# Output of a DFT surrogate for materials that may not exist (not calculations)

Formula & Space group & Theory & Predicted onset above band gap [eV] \\
\hline
TlFeO(CO3) & Pca21 & ML-r2SCAN+U shifted to the HSE06 gap & 0.095 \\
Cu2Mg2MnO6 & C2/m & ML-r2SCAN+U shifted to the HSE06 gap & 0.171 \\
La1 Lu1 S3 & P21/m, monoclinic & ML-r2SCAN shifted to the HSE06 gap & 0.926 \\
C6H6KNaO7 & P-1, triclinic & ML-r2SCAN+rVV10 shifted to the HSE06 gap & 0.133 \\
Co1 O4 Pb1 Zn1 & Cmcm, orthorhombic & ML-r2SCAN+U shifted to the HSE06 gap & 0.567 \\
C10 Na16 O4 S2 & P-1, triclinic & ML-r2SCAN+rVV10 shifted to the HSE06 gap & 0.184 \\
Br4 Fr2 Yb1 & I4/mmm, tetragonal & ML-r2SCAN+rVV10 shifted to the HSE06 gap & 0.497 \\
Li2 O12 P4 Pd1 & P-1, triclinic & ML-r2SCAN shifted to the HSE06 gap & 0.372 \\